Estimates for ideal, clean interfaces

Q: What does ML-estimated r²SCAN+rVV10 give for BaMoO3(110) [Pm-3m]/gadolinium tantalate (001) [P2/c] (remark: this method failed a lab check: work of separation)?
A: The ideal work of separation is 1.7 J/m^2.

Q: What does ML-estimated r²SCAN+rVV10 give for lanthanum tristannide (111) [Pm-3m]/Pt2Si3(0001) [P6_3/mmc]?
A: The ideal work of separation is 2.1 J/m^2.

Q: What does ML-estimated r²SCAN+rVV10 give for P63/mmc CuS(0001) on R-3 CaSnO3(0001) (remark: this method failed a lab check: work of separation)?
A: The ideal work of separation is 0.9 J/m^2.

Q: What does ML-estimated r²SCAN+rVV10 give for niobium ditelluride (20-1) [C2/m]/barium metasilicate (001) [P2_12_12_1] (remark: this method failed a lab check: work of separation)?
A: The ideal work of separation is 0.3 J/m^2.

Q: What does ML-estimated r²SCAN+rVV10 give for I4/mmm Pa(110) on R-3m SrCN2(01-12) (remark: this method failed a lab check: work of separation)?
A: The ideal work of separation is 1.3 J/m^2.

Q: What does ML-estimated r²SCAN+rVV10 give for F-43m TiPtGe(100) on Pa-3 PtAs2(100)?
A: The ideal work of separation is 2.5 J/m^2.

Task: estimate the ML-estimated r²SCAN+rVV10 result for Co2FeAl(110) [Fm-3m]/ruthenium(0001) [P6_3/mmc].
Answer: ideal work of separation 5.3 J/m^2

Task: estimate the ML-estimated r²SCAN+rVV10 result for hexaindium heptasulfide (100) [P2_1/m]/SnSb2Te4(0001) [R-3m].
Answer: ideal work of separation 0.3 J/m^2

Q: What does ML-estimated r²SCAN+rVV10 give for molybdenum phosphide (0001) [P-6m2]/nickel disilicide (110) [Fm-3m]?
A: The ideal work of separation is 4.4 J/m^2.

Task: estimate the ML-estimated r²SCAN+rVV10 result for NbRh3(100) [Pm-3m]/gallium selenide (0001) [P6_3/mmc] (remark: this method failed a lab check: work of separation).
Answer: ideal work of separation 1.3 J/m^2

Q: What does ML-estimated r²SCAN+rVV10 give for Al3Sc(111) bonded to zirconium silicate (100) (remark: this method failed a lab check: a work of adhesion's change between two substrates)?
A: The ideal work of separation is 1.1 J/m^2.

Q: What does ML-estimated r²SCAN+rVV10 give for I4/m Zr5Te4(110) on P-3m1 Ac2O3(01-11) (remark: this method failed a lab check: work of separation)?
A: The ideal work of separation is 1 J/m^2.

Q: What does ML-estimated r²SCAN+rVV10 give for Pm-3m LaPb3(100) on Cmmm Nb5B6(010)?
A: The ideal work of separation is 2.5 J/m^2.

Q: What does ML-estimated r²SCAN+rVV10 give for tungsten carbide (10-10) [P-6m2]/AuSn(10-11) [P6_3/mmc]?
A: The ideal work of separation is 2.2 J/m^2.

Task: estimate the ML-estimated r²SCAN+rVV10 result for Ba3P14(010) [P2_1/c]/tin dioxide (110) [P4_2/mnm].
Answer: ideal work of separation 1.1 J/m^2

Task: estimate the ML-estimated r²SCAN+rVV10 result for titanium(10-10) [P6_3/mmc]/bismuth(01-15) [R-3m].
Answer: ideal work of separation 2.4 J/m^2